Fm-3m LiCl(100) on Fm-3m CaSe(100) | ML-r2SCAN+rVV10 with HSE06 band edges | valence-band offset (LiCl minus CaSe) -2.9 eV
hexagonal AlGaB4 [P6/mmm, hexagonal] | ML-DFT (r2SCAN) | bulk resistivity at room temperature 7 μΩ·cm
(2 1 0) triclinic In2Cs2OSe3 surface [P-1, triclinic] | ML-DFT (r2SCAN) | surface energy per unit area 0.2 J/m2
film of KSnAs(10-10) on PbZrO3(100) | ML-r2SCAN+rVV10 with HSE06 band edges | valence-band offset (KSnAs minus PbZrO3) 2.3 eV
orthorhombic Hf3Th2 [Pbcm, orthorhombic] | ML-DFT (r2SCAN) | bulk modulus 74 GPa
tetragonal GaInMgS4 [I-4, tetragonal] | ML-r2SCAN+rVV10 | ΔHf -1.0 eV atom⁻¹
triclinic C26H26O8 [P-1, triclinic] | ML-PBE0 | predicted bandgap 4.2 eV
MgGa2/β-Ga2O3(001) interface | ML-r2SCAN with HSE06 band edges (remark: this method failed a lab check) | Schottky barrier Φn 0.1 eV
Ba2Mn2O4Te [Pnma] | ML-r2SCAN and HSE06 | static dielectric constant 13
bilayer MnSeS | ML-r2SCAN+rVV10 (remark: this method failed a lab check) | ideal work of separation 0.31 J/m2
(1 0 -1) monoclinic In2BrCl5 surface [P21/m, monoclinic] | ML-DFT (r2SCAN) | surface energy per unit area 0.1 J/m2
cubic Pt7Sc [Fm-3m, cubic] | ML-DFT (r2SCAN) | predicted bandgap 0.0 eV